Machine-learning estimates for possibly hypothetical materials (not first-principles results):

With ML-r²SCAN, we obtain for NbC [P-6m2, #187] a mean linear CTE at 300 K of 5.2 ppm/°C.
Calculations on PdGe [Pnma, #62] with ML-r²SCAN yield a mean linear CTE at 300 K of 12.7 ppm/°C.
With ML-r²SCAN, quasi-harmonic to first order, we obtain for Sr5NiNb36O96 [Pm, #6] a r²SCAN orientation-averaged coefficient of linear thermal expansion at 300 K of 5.5 ppm/°C.
Calculations on Sr3CaBeZn3Si4 [Cmm2, #35] with ML-r²SCAN, quasi-harmonic to first order yield a r²SCAN orientation-averaged coefficient of linear thermal expansion at 300 K of 13.8 ppm/°C.
With ML-r²SCAN, quasi-harmonic to first order, we obtain for Cu3In [P63/mmc] a r²SCAN orientation-averaged coefficient of linear thermal expansion at 300 K of 18.4 ppm/°C.
Calculations on BaLa2CdO5 [I4/mcm, #140] with ML-r²SCAN, quasi-harmonic to first order yield a r²SCAN orientation-averaged coefficient of linear thermal expansion at 300 K of 13.9 ppm/°C.
With ML-r²SCAN, we obtain for LaIn6Sn [Cmmm, #65] a mean linear CTE at 300 K of 20.7 ppm/°C.
Calculations on AcFeIO6 [P312] with ML-r²SCAN, quasi-harmonic to first order yield a r²SCAN orientation-averaged coefficient of linear thermal expansion at 300 K of 5.6 ppm/°C.
With ML-r²SCAN, quasi-harmonic to first order, we obtain for RuRh5Al6 [Immm] a r²SCAN orientation-averaged coefficient of linear thermal expansion at 300 K of 8.0 ppm/°C.
Calculations on Zr2Al2Ru3Rh [I4/mmm, #139] with ML-r²SCAN, quasi-harmonic to first order yield a r²SCAN orientation-averaged coefficient of linear thermal expansion at 300 K of 7.1 ppm/°C.
Calculations on Rb3Fe5Sb6O18 [Pc] with ML-r²SCAN+U yield a mean linear CTE at 300 K of 9.5 ppm/°C.
Calculations on Zr4Cu3Zn [P4/mmm, #123] with ML-r²SCAN, quasi-harmonic to first order yield a r²SCAN orientation-averaged coefficient of linear thermal expansion at 300 K of 10.4 ppm/°C.